two-layer NbS2Br2
functional: ML-r2SCAN+rVV10
remark: this method failed a lab check
W_sep: 0.224 J/m^2

amorphous 64.9SiO2·18.2La2O3·12.2Al2O3·4.7Sc2O3
functional: ML-DFT-r2SCAN
remark: a learned potential made the glass
estimated band gap E_g including band-tail states: 4.46 eV

Sr3Al12Ga2Si4 (space group P63/mmc, hexagonal)
functional: ML-DFT-r2SCAN
estimated band gap: 0.00 eV

Sn2Ge3PtS12 (space group R3, rhombohedral)
functional: ML-r2SCAN+rVV10
electron effective mass: 1.56 m_e